Crystal	Space group	Case	Theory	Remark	Result
La2S3	C2/m	temperature: 300	ML-r2SCAN	-	mean κ_lat at room temperature with no phonon–isotope scattering (r2SCAN phonon BTE) 1.83 W/mK
lutetium orthotantalate	P2/c	lutetium vacancy migration, ion charge: 3, path: the easiest	ML-HSE06 on a learned potential's paths	-	migration energy 2.53 eV
Al2K3As3	P2_1/m	sulfur substitutional on arsenic, under the most favorable growth conditions for the defect	ML-r2SCAN+rVV10 with HSE06 band edges	further charges may be stable	formation energy ΔEf with the Fermi level at the center of the bandgap 0.77 eV
UCeRb2N4	P2/m	-	ML-r2SCAN	-	static dielectric constant 29.2
Ti2La2O3Te2	P2_1/c	-	ML-r2SCAN+U	-	ΔEf -2.62 eV per atom
BL Hg3AsSe4I	-	-	ML-r2SCAN+rVV10	this method failed a lab check	work of separation 0.314 J m⁻²
glassy iron-niobium-boron (68 at.% Fe, 17 at.% Nb and 15 at.% B)	-	-	ML-r2SCAN	a learned potential made the glass; the modulus is about 15% above a fully relaxed glass's	E-modulus 157 GPa
Si20.7Al9.4Mg4.5B3O58N4.4 glass	-	-	ML-r2SCAN+rVV10	a learned potential made the glass	ρ 2.54 g/cc
PdGaGe	I4_1md	(112) surface plane	an ML model of the study of adsorption in HSE06 (starting from r2SCAN's structures)	-	O adsorption energy (HSE06) 0.41 eV
P4/nmm LaCuOS(001) on Fm-3m BaO(100)	-	-	ML-r2SCAN+rVV10 with HSE06 band edges	-	VBM of LaCuOS relative to BaO 0.89 eV
TiAg2Na2S4	I-42m	-	ML-r2SCAN	-	electronic contribution to the dielectric constant 4.91
dizinc stannate	Cmmm	thulium substitutional on zinc	ML-HSE06	further charges may be stable; 4f levels left out	charge-state transition level (0/+1) referenced to the VBM 2.44 eV
B12.4Si12.4Al5.8Ti5.8O63.6 glass	-	-	ML-r2SCAN	a learned potential made the glass	zero-frequency dielectric constant 5.39
ordered Zr0.5Ti0.5Zn	P4/mmm	-	ML-r2SCAN	-	unscreened plasma frequency 2.28 eV
YScxIn1−xO3 (x = 0.25)/Ba0.5Pb0.5Zr0.5Sn0.5O3 interface (substrate: BaTiO3(001))	-	-	an ML model of a dielectric-dependent hybrid + spin-orbit coupling	this method failed a lab check	VBM of YSc0.25In0.75O3 relative to Ba0.5Pb0.5Zr0.5Sn0.5O3 -0.16 eV
Ca-terminated orthorhombic perovskite-structured CaZrO3 (010) with a Pt (001) overlayer	-	-	ML-r2SCAN+rVV10	this method failed a lab check	work of separation 1.50 J m⁻²
ScAgSe2	P-3m1	(10-12) surface plane, from the bulk band edges	ML-r2SCAN	-	ionisation energy 5.39 eV
Hf2B	I4/mcm	(001) surface plane	an ML model of the study of adsorption in HSE06 (starting from r2SCAN+rVV10's structures)	-	O adsorption energy (HSE06) -3.29 eV
Pmc21 InGaN2(010) [wurtzite (10-10)] on Ia-3 La2O3(110)	-	-	ML-r2SCAN+rVV10 with HSE06 band edges	-	VBM of InGaN2 relative to La2O3 1.35 eV
germanium-arsenic-selenium glass (20 at.% Ge, 23 at.% As and 57 at.% Se)	-	-	ML-r2SCAN+rVV10	a learned potential made the glass	E-modulus 16.8 GPa
Ca8Sn8PdN3	P21/m	-	ML-r2SCAN	-	predicted bandgap energy 0.00 eV
GaAs (001) with a NbIr3 overlayer	-	-	ML-r2SCAN with HSE06 band edges	this method failed a lab check	electron injection barrier 0.58 eV
U2RaO6	P-31m	diffusion of interstitial radium, ion charge: 2, path: the easiest	ML-HSE06 on a learned potential's paths	-	migration energy 1.10 eV
AlxGa1−xAs (x = 0.375)/AlxGa1−xAs (x = 0.8125) interface (substrate: GaAs(001))	-	-	ML-HSE06 + spin-orbit coupling	this method failed a lab check	VBM of Al0.375Ga0.625As relative to Al0.8125Ga0.1875As 0.26 eV
amorphous Si0.8P0.2O2.1/MoTe2 monolayer interface	-	-	ML-r2SCAN with hybrid band edges	a learned potential made the glass; this method failed a lab check	CBM of Si0.8P0.2O2.1 relative to MoTe2 2.29 eV
Os (10-10) contact to GaTe monolayer	-	-	ML-r2SCAN+rVV10	-	unrelaxed work of adhesion 1.57 J m⁻²
In0.1875Al0.8125Sb/Al0.0625Ga0.9375Sb on Zn0.125Cd0.875Se(001)	-	-	ML-HSE06 + spin-orbit coupling	this method failed a lab check	VBM of In0.1875Al0.8125Sb relative to Al0.0625Ga0.9375Sb -0.26 eV
Sr2TiSiO6	P4/mmm	-	ML-r2SCAN	-	electron effective mass m* 0.81 m_0
glassy iron-hafnium-boron (60 at.% Fe, 6 at.% Hf and 34 at.% B)	-	-	ML-r2SCAN	a learned potential made the glass	ρ 7.93 g/cc
LaOS	Cmce	-	ML-HSE06	-	electronic contribution to the dielectric constant 5.07
Pd3Ba3Ge	Cmcm	germanium–barium anti-site defect pair, charge: 0	ML-r2SCAN	-	close anti-site pair energy 2.40 eV